Estimates from a network trained on simulations for known or invented materials (not simulated directly).

When the point defect Ta_Sc in scandium tantalate (space group No. 13) is calculated with an ML model of the study of a defect (r2SCAN, against HSE06's band edges) (remark: further charges may be stable), the defect formation energy at mid-gap under the most favorable growth conditions is -2.40 eV. We ran ML-r2SCAN with HSE06 band edges on the point defect K_Ba in AlBa3F9 (space group No. 62) (in the growth that favours it most) (remark: further charges may be stable) and found that its ΔHf (EF = E_VBM + Eg/2) is -1.93 eV.